compound & functional & remark & electron barrier from GaN into Si$_{0.9}$Lu$_{0.1}$O$_{0.43}$N$_{1.01}$ [eV] \\
\hline
amorphous Si0.9Lu0.1O0.43N1.01 on GaN & ML-r2SCAN with hybrid band edges & a learned potential made the glass; this method failed a lab check & 2.40 \\